ML estimates for materials that may not exist.

We ran ML-DFT (r2SCAN) on Ti₃La₂Si₃ (space group C2) and found that its real part of the relative permittivity at 633 nm is 4.
We ran ML-DFT (r2SCAN) on AgPtCu6 (space group P4/mmm) and found that its real part of the relative permittivity at 633 nm is -12.
When Ta₃Zn₂Hf (space group Cmmm) is calculated with ML-DFT (r2SCAN), the real part of the relative permittivity at 633 nm is -2.
When SrPdPt₂Ge₂ (space group P-3m1) is calculated with ML-DFT (r2SCAN), the real part of the relative permittivity at 633 nm is -4.